Machine-learning estimates, not calculations

Task: estimate the surrogate hybrid DFT (HSE06) result for a complex of Te replacing O and Br replacing O in ferroelectric orthorhombic hafnium oxide (remark: shallow levels aren't counted).
Answer: transition level above valence band (+5/+3) 1.06 eV